Estimated by a model fitted to DFT

We ran ML-estimated HSE06 on substitutional calcium on the zirconium sublattice next to a hydrogen interstitial in HfZrO4 [Pc] (an ordered alloy) and found that its energy released by the reaction Ca_Zr(-2) + H_i(-1) → Ca_Zr–H_i(-3) is 0.15 eV.
When a nearest-neighbor pair of interstitial Cu and As replacing an O atom in monoclinic HfO2 is calculated with ML-predicted HSE06, the pair binding energy at total charge +3 is 0.23 eV.
We ran ML-HSE06 on the Be_Al-Zn_Al pair in corundum (Al2O3) and found that its charge-conserving binding energy for Be_Al(0) + Zn_Al(-1) → Be_Al–Zn_Al(-1) is 0.27 eV.
We ran estimated HSE06 on the nearest-neighbour pair of Al at a site normally held by Si and Te on the C sublattice in 4H-SiC [P63mc] and found that its E_B (neutral) is 3.1 eV.
We ran surrogate HSE06 on a Si atom occupying a C site paired with a Sn atom occupying a C site in diamond and found that its energy released by the reaction Si_C(0) + Sn_C(0) → Si_C–Sn_C(0) is -3.18 eV.
We ran ML-predicted HSE06 on a single Ca atom replacing Ti immediately neighbouring a vacant Ti site in anatase TiO2 [I41/amd] and found that its binding energy associated with Ca_Ti(0) + v_Ti(0) → Ca_Ti–v_Ti(0) is 1.21 eV.
When the first-neighbour pair formed by one Be atom in place of a host In atom and Sn at a site normally held by In in cubic In2O3 is calculated with ML-HSE06, the binding energy for Be_In(0) + Sn_In(+1) → Be_In–Sn_In(+1) is 0.15 eV.
When boron at an aluminum site paired with interstitial beryllium in wurtzite AlN [P63mc] is calculated with ML-estimated HSE06, the neutral binding energy is 1.2 eV.
When the Ga_Hf-Ti_Si complex in zircon-type HfSiO4 is calculated with surrogate HSE06, the neutral complex dissociation energy is 0.51 eV.
We ran ML-estimated HSE06 on the Cr_i-Cu_i complex in diamond cubic Si [Fd-3m] and found that its fixed-charge binding energy for Cr_i(+1) + Cu_i(+1) → Cr_i–Cu_i(+2) is -0.09 eV.
When the Re_Si-Li_i pair in α-quartz SiO2 [P3221] is calculated with ML-HSE06, the energy lowering upon pairing, Re_Si(-1) + Li_i(-1) → Re_Si–Li_i(-2) is 0.8 eV.
When O replacing a P atom beside substitutional Nb on the In sublattice in zinc-blende InP is calculated with surrogate HSE06, the binding energy (positive if they attract) (Nb_In(0) + O_P(0) → Nb_In–O_P(0)) is 0.67 eV.
We ran estimated HSE06 on the B_Ge-Mo_Ge pair in alpha-quartz GeO2 [P3121] and found that its neutral complex dissociation energy is 2.72 eV.
When iodine on the tellurium site beside an Al_Cd substitution in sphalerite-type CdTe is calculated with surrogate HSE06, the Fermi-level-dependent binding energy at the valence band's top is -0.35 eV.
When substitutional Cl on the N sublattice next to a missing Ga atom in wurtzite GaN is calculated with ML-estimated HSE06, the binding energy for all-neutral constituents is 6.89 eV.
When a Se atom occupying an O site paired with Sr substituting for Ga in InGaZnO4 [P2/m] (an ordered alloy) is calculated with estimated HSE06, the binding energy (positive if they attract) (Se_O(+2) + Sr_Ga(-1) → Se_O–Sr_Ga(+1)) is 1.3 eV.